Estimates from a network trained on simulations for real and hypothetical materials (not first-principles results):

NiHf2O6 (P21212); ML-r2SCAN+U (remark: without LO-TO splitting); maximum zone-center phonon frequency (no LO-TO splitting): 779 cm-1
a-Zn–Se–S (29 at.% Zn, 38 at.% Se and 33 at.% S); ML-r2SCAN+rVV10 (remark: a learned potential made the glass); volumetric mass density: 3.82 g/cm³
interface between CoAl(110) and TiO2(110) (rutile type); ML-r2SCAN+rVV10 (remark: this method failed a lab check); interface separation energy: 1.44 J/m^2
CsNa2Cl3 (Pbcn); ML-r2SCAN and r2SCAN+rVV10; electronic part of the relative permittivity (ε_el): 2.42
Ba2Sr4C9 (C2/m); ML-r²SCAN; modulus of elasticity in shear: 24.5 GPa
ML BiOCl on a Tl(10-10) electrode; ML-r2SCAN+rVV10; unrelaxed work of adhesion: 0.30 J/m^2
NiSb deposited on 6H-SiC(000-1); ML-r2SCAN with HSE06 band edges (remark: this method failed a lab check); E_c − E_F at the interface: 1.32 eV
tetragonal InGaAs2(100) [zincblende (110)]/cubic CdTe(110) stack; ML-r2SCAN+rVV10 with HSE06 band edges; valence-band offset (film minus the substrate): 0.48 eV